Estimated by a model fitted to DFT

ML-estimated HSE run on m-HfO₂, lithium-lithium pair (Li_Hf–Li_Hf) finished: binding energy Eb (Li_Hf³⁻ + Li_Hf³⁻ ⇌ (Li_Hf–Li_Hf)⁶⁻, > 0 is attractive) = -1.58 eV
estimated HSE run on 4H-SiC, calcium-gallium pair (Ca_C–Ga_Si) finished: binding energy Eb (Ca_C⁰ + Ga_Si⁻ ⇌ (Ca_C–Ga_Si)⁻, > 0 is attractive) = 0.64 eV
ML-predicted HSE run on InP, carbon-oxygen pair (C_P–Oᵢ) finished: binding energy Eb (C_P⁻ + Oᵢ⁰ ⇌ (C_P–Oᵢ)⁻, > 0 is attractive) = 0.44 eV
ML-estimated HSE run on hexagonal BN, scandium-potassium pair (Sc_B–Kᵢ) finished: binding energy Eb (Sc_B⁰ + Kᵢ⁺ ⇌ (Sc_B–Kᵢ)⁺, > 0 is attractive) = 0.84 eV